Estimates for ideal, clean interfaces

ML-r2SCAN+rVV10 gives cubic YB$_{12}$ (100) on top of tetragonal SrO$_{2}$ (001) (remark: this method failed a lab check: work of separation) a W$_{sep}$ of 3.59 J/m2.
ML-r2SCAN+rVV10 gives Fm-3m Cu(100) on R-3c Zr3O(10-11) a W$_{sep}$ of 3.27 J/m2.